ML-DFT (r2SCAN) predicts that SrPdO3 [P63mc] has a shear modulus of 27 GPa.
ML-DFT (r2SCAN) gives Tb₂RhAs₃ [P6₃/mmc] a shear modulus of 49 GPa.
ML-DFT (r2SCAN) predicts that Mg₄GaMo [C2/m] has a shear modulus of 37 GPa.
ML-r2SCAN+rVV10 predicts that SrMg3ZnTe5 [P213] has a shear modulus of 13 GPa.
ML-DFT (r2SCAN) gives Ca₄PdNi₃ [P4/mmm] a shear modulus of 26 GPa.
ML-r2SCAN+rVV10 predicts that KCa2Y2AsS4 [C2/m] has a shear modulus of 38 GPa.
ML-DFT (r2SCAN) gives La₅Sc₄Ga₂Po₂C₃ [P1̄] a shear modulus of 37 GPa.
ML-DFT (r2SCAN) predicts that MgTi₂Se₃ [P6₃/mmc] has a shear modulus of 48 GPa.
ML-DFT (r2SCAN) gives Zr₃Ta₃SiS₂ [P4̄m2] a shear modulus of 78 GPa.
ML-r2SCAN+rVV10 predicts that Sr₄Hf₃Ni₂SnO₁₅ [Imm2] has a shear modulus of 88 GPa.
ML-DFT (r2SCAN) predicts that Ca2InGa7 [P-4m2] has a shear modulus of 23 GPa.
ML-DFT (r2SCAN) predicts that NaLi₃Se₂ [P4/nmm] has a shear modulus of 23 GPa.
ML-DFT (r2SCAN) predicts that YTaCu₂Bi₃ [R3m] has a shear modulus of 35 GPa.
ML-DFT (r2SCAN) predicts that SrRhCu₂ [R3̄m] has a shear modulus of 30 GPa.
ML-r2SCAN+U predicts that Rb₄AcNp₃O₁₂ [C2/m] has a shear modulus of 41 GPa.
ML-r2SCAN+rVV10 predicts that EuZr₂TeSe₃ [P6̄] has a shear modulus of 35 GPa.
ML-r2SCAN+rVV10 predicts that Ba3SnI2 [C2/m] has a shear modulus of 10 GPa.
ML-r2SCAN+rVV10 gives Al5CuSi3S12 [P-42m] a shear modulus of 25 GPa.
ML-r2SCAN+rVV10 predicts that BaScGe [P4/nmm] has a shear modulus of 21 GPa.
ML-r2SCAN+rVV10 predicts that AcSb₂ [P1̄] has a shear modulus of 26 GPa.
ML-DFT (r2SCAN) predicts that Ba₇In₆Te₃₆ [P6̄2m] has a shear modulus of 11 GPa.
ML-DFT-PBEsol gives Sc₂Cr₂Ge₂C [I4/mmm] a shear modulus of 81 GPa.
ML-r2SCAN+rVV10 predicts that C₁₄H₁₃BrN₂OS [C2/c] has a shear modulus of 5 GPa.
ML-r2SCAN+rVV10 predicts that potassium lanthanum sulfide [R3̄m] has a shear modulus of 25 GPa.